Estimates for ideal, clean interfaces

Im-3m Ta(110) on Fm-3m Rh(111); ML-predicted r²SCAN+rVV10; ideal work of separation (W<sub>sep</sub>): 5.9 J m⁻²
film of rhombohedral NaHF<sub>2</sub> (11-20) on cubic CdF<sub>2</sub> (110); ML-predicted r²SCAN+rVV10; ideal work of separation (W<sub>sep</sub>): 0.8 J m⁻²
film of cubic ThTe (110) on tetragonal NbTe<sub>4</sub> (110); ML-predicted r²SCAN+rVV10; ideal work of separation (W<sub>sep</sub>): 1.6 J m⁻²
film of cubic TmAu (110) on cubic Li<sub>3</sub>Sb (100); ML-predicted r²SCAN+rVV10 (remark: this method failed a lab check: work of separation); ideal work of separation (W<sub>sep</sub>): 1.3 J m⁻²
P63/mmc Ti3AlC2(0001) on I-4 BAsO4(100); ML-predicted r²SCAN+rVV10 (remark: this method failed a lab check: work of separation); ideal work of separation (W<sub>sep</sub>): 4.5 J m⁻²
film of trigonal Co<sub>2</sub>AlSi<sub>2</sub> (0001) on cubic Cu (110); ML-predicted r²SCAN+rVV10; ideal work of separation (W<sub>sep</sub>): 3 J m⁻²
Im-3m Mo(110) on P63/mmc Na3P(10-10); ML-predicted r²SCAN+rVV10 (remark: this method failed a lab check: work of separation); ideal work of separation (W<sub>sep</sub>): 1.6 J m⁻²
K(110) on MoO2(100) (tugarinovite structure); ML-predicted r²SCAN+rVV10 (remark: this method has passed no lab check, and failed one on pairs that react); separation work: 1 J m⁻²
film of cubic InP (110) on cubic BeSe (110); ML-predicted r²SCAN+rVV10; ideal work of separation (W<sub>sep</sub>): 0.3 J m⁻²
film of tetragonal RuO<sub>2</sub> (100) on cubic KBr (110); ML-predicted r²SCAN+rVV10 (remark: this method failed a lab check: work of separation); ideal work of separation (W<sub>sep</sub>): 0.4 J m⁻²
Cmcm TaB(111) on Fm-3m Cu(100); ML-predicted r²SCAN+rVV10; ideal work of separation (W<sub>sep</sub>): 3.7 J m⁻²
P42/mnm TiO2(110) on Pm-3m RbCaF3(110); ML-predicted r²SCAN+rVV10; ideal work of separation (W<sub>sep</sub>): 1.5 J m⁻²
film of orthorhombic Ru<sub>4</sub>Si<sub>3</sub> (001) on orthorhombic Cu<sub>3</sub>Al (021); ML-predicted r²SCAN+rVV10; ideal work of separation (W<sub>sep</sub>): 4 J m⁻²
P-6m2 WN(10-10) on Pnma PtGe(101); ML-predicted r²SCAN+rVV10; ideal work of separation (W<sub>sep</sub>): 1.1 J m⁻²
film of cubic CoSi<sub>2</sub> (111) on monoclinic Ag<sub>2</sub>ZnSiS<sub>4</sub> (010); ML-predicted r²SCAN+rVV10 (remark: this method failed a lab check: work of separation); ideal work of separation (W<sub>sep</sub>): 1.1 J m⁻²
film of cubic Ta (110) on cubic SrTe (100); ML-predicted r²SCAN+rVV10 (remark: this method failed a lab check: work of separation); ideal work of separation (W<sub>sep</sub>): 1.2 J m⁻²
film of cubic NbC (100) on trigonal BaMg<sub>2</sub>As<sub>2</sub> (0001); ML-predicted r²SCAN+rVV10 (remark: this method failed a lab check: work of separation); ideal work of separation (W<sub>sep</sub>): 0.9 J m⁻²
Fm-3m TbAs(100) on P63/mmc Sr(10-11); ML-predicted r²SCAN+rVV10; ideal work of separation (W<sub>sep</sub>): 1.3 J m⁻²
film of cubic Na<sub>3</sub>OCl (110) on monoclinic LiTa<sub>3</sub>O<sub>8</sub> (110); ML-predicted r²SCAN+rVV10; ideal work of separation (W<sub>sep</sub>): 0.6 J m⁻²
I41md TaAs(001) on Cmcm DyCl3(010); ML-predicted r²SCAN+rVV10 (remark: this method failed a lab check: work of separation); ideal work of separation (W<sub>sep</sub>): 0.9 J m⁻²
Im-3m Ir3Ge7(110) on Pnma YF3(010); ML-predicted r²SCAN+rVV10 (remark: this method failed a lab check: work of separation); ideal work of separation (W<sub>sep</sub>): 0.5 J m⁻²
film of hexagonal AlB<sub>2</sub> (10-12) on orthorhombic Rb<sub>2</sub>ZnCl<sub>4</sub> (010); ML-predicted r²SCAN+rVV10 (remark: this method failed a lab check: work of separation); ideal work of separation (W<sub>sep</sub>): 0.3 J m⁻²
film of monoclinic Pt<sub>3</sub>Si (10-1) on hexagonal NbAu<sub>2</sub> (11-20); ML-predicted r²SCAN+rVV10; ideal work of separation (W<sub>sep</sub>): 3.4 J m⁻²
I41md NbAs(001) on Fd-3m LiGa(110); ML-predicted r²SCAN+rVV10; ideal work of separation (W<sub>sep</sub>): 2.8 J m⁻²
film of hexagonal GaN (0001)A on orthorhombic AlTaO<sub>4</sub> (010); ML-predicted r²SCAN+rVV10; ideal work of separation (W<sub>sep</sub>): 1.4 J m⁻²
film of cubic HfC (100) on cubic Na<sub>2</sub>O (110); ML-predicted r²SCAN+rVV10 (remark: this method failed a lab check: work of separation); ideal work of separation (W<sub>sep</sub>): 1.2 J m⁻²
film of orthorhombic BaPd (010) on hexagonal Ta<sub>2</sub>AlC (0001); ML-predicted r²SCAN+rVV10; ideal work of separation (W<sub>sep</sub>): 1.5 J m⁻²
P4/mmm CoPt(001) on Fd-3m MgSc2S4(100); ML-predicted r²SCAN+rVV10 (remark: this method failed a lab check: work of separation); ideal work of separation (W<sub>sep</sub>): 2 J m⁻²
film of hexagonal Ta<sub>3</sub>AlC<sub>2</sub> (0001) on cubic ScRh<sub>3</sub> (111); ML-predicted r²SCAN+rVV10; ideal work of separation (W<sub>sep</sub>): 5.2 J m⁻²
film of hexagonal NbSe<sub>2</sub> (0001) on monoclinic NiPS<sub>3</sub> (001); ML-predicted r²SCAN+rVV10 (remark: this method failed a lab check: work of separation); ideal work of separation (W<sub>sep</sub>): 0.4 J m⁻²
film of hexagonal Be (0001) on cubic LiZnP (110); ML-predicted r²SCAN+rVV10 (remark: this method failed a lab check: work of separation); ideal work of separation (W<sub>sep</sub>): 1.4 J m⁻²
film of hexagonal Sr (10-11) on tetragonal TaAs (103); ML-predicted r²SCAN+rVV10; ideal work of separation (W<sub>sep</sub>): 1.8 J m⁻²